Surrogate-model predictions for real and hypothetical materials:

With ML-DFT (r2SCAN), we obtain for Zr₆BP₂ [P6̄2m] a predicted E_gap of 0.00 eV.

Calculations on a neutral Ra-site vacancy in RaAl₄O₇ [C2/c] (Ra-rich) with ML-DFT (r2SCAN) yield a formation enthalpy of 10.52 eV.

With ML-r²SCAN+rVV10 with HSE06 band edges, we obtain for Rh(111) on BP(110) (zinc blende structure) an n-type SBH of 1.48 eV.

With ML-DFT (r2SCAN), we obtain for AlGa2SbP2 [Pnnm] (remark: without LO-TO splitting) a maximum zone-center phonon frequency (no LO-TO splitting) of 419 cm^-1.